At the ML-r2SCAN level, Ca4Mg2Si4Ni5B3 in I-42m shows a formation energy of -0.45 eV/atom. At the ML-r2SCAN level, glassy Si17.6Y17.2La4.3O47.5N13.4 (remark: a learned potential made the glass) shows an estimated gap with tail states of 3.52 eV. According to ML-r2SCAN, the (001) Rh4SiSb3 surface in Pm has a work function of 4.64 eV. At the ML-r²SCAN+rVV10 level, amorphous La40Ta34Mo26 oxide (remark: a learned potential made the glass) shows a density of 6.57 g/cm³. At the ML model of a dielectric-dependent hybrid with spin–orbit coupling level, the KxNa1−xTaO3 (x = 0.5)/potassium tantalate heterojunction, (001) orientation, at the in-plane lattice constant of Sr0.5Pb0.5Zr0.25Ge0.75O3 (remark: this method failed a lab check) shows an electron barrier from the first layer into the second of -0.18 eV. At the ML-r2SCAN level, Al15InSi24O72 in P1 shows an estimated band gap of 5.11 eV. According to ML-HSE06, amorphous As25Sb8S67 (remark: a learned potential made the glass) has an estimated gap without tail states of 2.52 eV. At the ML-r2SCAN level, La2YTeO6 in R3 shows a static dielectric constant of 23.7.